Estimates for ideal, clean interfaces

ML-estimated r²SCAN+rVV10 run on cubic Lu2Ti2O7 (110) covered by B2 LiTl (110) (remark: this method failed a lab check: work of separation) finished: W_sep = 1.06 J/m²
ML-estimated r²SCAN+rVV10 run on tetragonal FePt (101) covered by B2 ThTe (111) finished: W_sep = 3.08 J/m²